Estimates, from a fitted model

For each compound: ML-estimated optical dielectric constant; ML-estimated Young modulus [GPa]; ML-estimated thermal conductivity [W/(m K)]
Cs5Bi2Cl11 = 3.10 17.6 0.331
CN0.6S0.4 = 3.26 12.7 6.4
B0.9Ga0.1 = 8.7 361 20.4
Zr3Pd4Bi4 = 20.8 92 2.76
RbCo(MoO4)2 = 3.60 45.2 2.22
Bi0.99Ca0.01SbTe3 (R3m, No. 160) = 41.3 48.1 0.99
CsLiBaS2 = 3.97 42.3 0.85
LiCaGa3N4 = 5.2 205 5.1